Estimated by a model fitted to DFT

When substitutional sulfur on the phosphorus site paired with substitutional titanium on the indium site (SP–TiIn) in cubic InP (F-43m) is calculated with ML-DFT-HSE06, the binding energy (positive if they attract) (Fermi level at mid-gap) is -0.22 eV.